Machine-learning estimates, not calculations

The complex formed by a Re dopant on a Si site and an I dopant on a N site in beta-Si3N4 was studied in ML-predicted HSE06, where its binding energy (positive if they attract) (Fermi level at the conduction band's bottom) equals 1.3 eV.
C on Al's site next to Fe on Al's site in alpha-Al2O3 [R-3c] was studied in surrogate HSE06, where its binding energy (positive if they attract) (C_Al(0) + Fe_Al(-1) → C_Al–Fe_Al(-1)) equals 1.09 eV.
Within ML-HSE06, Re_i diffusion in ZrO2 [P42/nmc, #137] (tetragonal, +1 charge state) is found to have a migration barrier of 2.57 eV.
Within estimated HSE06, the complex formed by the H interstitial and an As dopant on a Hf site in HfO2 [Pca21, #29] (remark: shallow levels aren't counted) is found to have a transition level below conduction band (0/-2) of 2.01 eV.
Within estimated HSE06, the complex formed by the F interstitial and a Cd dopant on an Al site in zinc-blende AlAs [F-43m, #216] is found to have a binding energy (positive if they attract) (Cd_Al(-1) + F_i(-1) → Cd_Al–F_i(-2)) of -0.31 eV.
Within ML-HSE06, Ca on Ga's site next to a vacancy of Zn in InGaZnO4 [P2/m] (an ordered alloy) is found to have a binding energy (positive if they attract) (Ca_Ga(-1) + v_Zn(-2) → Ca_Ga–v_Zn(-3)) of -0.53 eV.
N on O's site next to interstitial Fe in tetragonal SrTiO3 [I4/mcm] was studied in estimated HSE06, where its binding energy (positive if they attract) (N_O(-1) + Fe_i(0) → N_O–Fe_i(-1)) equals 0.1 eV.
Within surrogate HSE06, the complex formed by a Ta dopant on a Ti site and antisite O on the Ti sublattice in rutile TiO2 (remark: shallow levels aren't counted) is found to have a transition level above valence band (+1/0) of 2.56 eV.
Within ML-HSE06, the complex formed by a Cl dopant on a C site and a Cl dopant on a C site in 4H-SiC is found to have a binding energy (positive if they attract) (Cl_C(0) + Cl_C(+1) → Cl_C–Cl_C(+1)) of 1.04 eV.
The complex formed by the O interstitial and a W vacancy in 2H-WS2 was studied in ML-estimated HSE06 (remark: shallow levels aren't counted), where its transition level above valence band (0/-1) equals 0.47 eV.
Interstitial Ga next to interstitial Li in beta-Ga2O3 [C2/m] was studied in surrogate HSE06 (remark: shallow levels aren't counted), where its transition level above valence band (+2/0) equals 4.13 eV.
The complex formed by the Na interstitial and a La dopant on a Sn site in rutile SnO2 [P42/mnm, #136] was studied in ML-HSE06, where its binding energy (positive if they attract) (between neutral defects) equals 2.7 eV.
The complex formed by the vanadium interstitial and a Ga dopant on a Si site in Si2N2O [Cmc21, #36] was studied in estimated HSE06, where its binding energy (positive if they attract) (Ga_Si(-1) + vanadium_i(+1) → Ga_Si–vanadium_i(0)) equals 1.18 eV.
Within surrogate HSE06, the complex formed by a P dopant on a Mg site and a Ga dopant on a Mg site in B1 MgO is found to have a binding energy (positive if they attract) (Ga_Mg(+1) + P_Mg(-1) → Ga_Mg–P_Mg(0)) of 1.04 eV.
The complex formed by the Co interstitial and a Ga dopant on an O site in ZrHfO4 [Pc, #7] (alloy in an ordered configuration) was studied in estimated HSE06, where its binding energy (positive if they attract) (Fermi level at mid-gap) equals 0.74 eV.
Within ML-HSE06, Sr on Sc's site next to interstitial vanadium (V, which isn't a vacancy) in cubic Sc2O3 [Ia-3] is found to have a binding energy (positive if they attract) (Sr_Sc(-1) + vanadium_i(0) → Sr_Sc–vanadium_i(-1)) of 0.24 eV.
Within ML-predicted HSE06, a vacancy of Ge next to interstitial K in rutile GeO2 [P42/mnm] is found to have a binding energy (positive if they attract) (Fermi level at mid-gap) of 3.26 eV.
Within surrogate HSE06, the complex formed by the Na interstitial and the H interstitial in diamond cubic Si [Fd-3m, #227] is found to have a binding energy (positive if they attract) (H_i(+1) + Na_i(+1) → H_i–Na_i(+2)) of -0.32 eV.
Within ML-HSE06, the complex formed by a F vacancy and an O dopant on a F site in cubic CaF2 is found to have a binding energy (positive if they attract) (between neutral defects) of 4.5 eV.
Within ML-predicted HSE06, the complex formed by the vanadium interstitial and a Ge dopant on a Si site in alpha-quartz SiO2 [P3221, #154] is found to have a binding energy (positive if they attract) (Ge_Si(0) + vanadium_i(0) → Ge_Si–vanadium_i(0)) of 1.18 eV.
Within estimated HSE06, the complex formed by a Ge dopant on a B site and a C dopant on a N site in hexagonal BN (remark: shallow levels aren't counted) is found to have a transition level above valence band (0/-2) of 4.79 eV.
Within ML-HSE06, the complex formed by a N dopant on a S site and a Fe dopant on a Zn site in zinc-blende ZnS [F-43m, #216] is found to have a binding energy (positive if they attract) (Fermi level at the valence band's top) of 0.87 eV.
Hf on Ga's site next to interstitial Ni in wurtzite GaN [P63mc] was studied in surrogate HSE06, where its binding energy (positive if they attract) (Hf_Ga(+1) + Ni_i(0) → Hf_Ga–Ni_i(+1)) equals 0.15 eV.
Within ML-HSE06, the complex formed by the K interstitial and an Al dopant on an In site in c-In2O3 is found to have a binding energy (positive if they attract) (between neutral defects) of 0.27 eV.
The complex formed by a Si dopant on an Y site and a Fe dopant on an Y site in cubic Y2O3 was studied in surrogate HSE06, where its binding energy (positive if they attract) (Fe_Y(-2) + Si_Y(-1) → Fe_Y–Si_Y(-3)) equals 0.3 eV.
Within estimated HSE06, the complex formed by a Ga vacancy and a F dopant on a P site in zinc-blende GaP (remark: shallow levels aren't counted) is found to have a transition level above valence band (-1/-2) of 1.91 eV.